Estimates, from a fitted model

# ML-estimated bulk modulus [GPa]
CrLu₃O₆: 177
Ge₃W₅: 261
In₂Mg₂SrN₄: 109
BeRbF₃: 22.0
Fe₂Ca₃As₄O₁₆: 90
AgI₀.₈Br₀.₂: 25.8
PbNa₄SO₇: 50
C2/m Ni0.595Co0.255V2O4: 185
Ta3Pt2N: 310
Al₂TiHo: 84
La₀.₃₄Sr₀.₆₆B₆: 167
Cs₀.₇₄₇K₀.₀₈₃Fe₁.₇₂S₂: 25.9
Fe₃P₀.₃₇S₀.₆₃: 146
Sm₁.₈₅La₀.₁₅Pt₂O₇: 202
GeC: 198
Sm3GaSn2O10: 184
Mg₄Si₅: 64
BAs₀.₉₂Bi₀.₀₈: 139
TaSnS: 108
PdHfO₄: 217
AuNb: 186
Mn₉TiP₆O₂₆: 106
SnZrS: 110
Sb₁₂Se: 39.6